Properties predicted by machine learning (not first-principles results):

formula & space group & theory & estimated band gap Eg [eV] \\
\hline
tetragonal Sc2Si9C9O4 & I-4 & ML-HSE06 & 2.27 \\
rhombohedral Mo3S3I & R-3 & ML-HSE06 & 0.00 \\
Ba6Na2Ga2Sn9Sb13 & P21 & ML-HSE06 & 0.06 \\
triclinic HgGaF6 & P-1 & ML-HSE06 & 1.82 \\